Learned estimates of DFT results (not calculations)

La2Y3Si4 in Cmce; ML-r2SCAN meta-GGA; shear modulus 40.9 GPa
monoclinic SrVO6As in P21/c, #14; ML-r2SCAN meta-GGA; shear modulus 37.9 GPa
tetragonal Ga7Ni12GeAs4 in P-42m, #111; ML-r2SCAN meta-GGA; shear modulus 50 GPa
Ba6Dy2Nb2Al6O23 in Fmm2; ML-r2SCAN meta-GGA; shear modulus 82 GPa